Surrogate-model predictions for known or invented materials (not first-principles results)

Calculations on Si0.52Y0.48O1.153N0.405 glass with ML-r2SCAN (remark: a learned potential made the glass) yield a zero-frequency dielectric constant of 12.5.
Calculations on B0.61Sr0.39O0.497N0.539 glass with ML-r2SCAN with HSE06's shift (remark: a learned potential made the glass; this method failed a lab check) yield a predicted Eg (Tauc) of 4.25 eV.
Calculations on amorphous SiO2/HfO2 with a mixed-oxide dipole layer (50% Sr, 50% Zr) with ML-r2SCAN (remark: a learned potential made the glass; this method failed a lab check; the HfO2 is largely crystalline) yield a ΔVt of -0.695 V.
Calculations on Sr-site La in orthorhombic AgSScSe2Sr in Cmcm, #63 with ML-r2SCAN with HSE06 band edges (remark: further charges may be stable) yield a (0/+1) donor level above the valence band of 1.78 eV.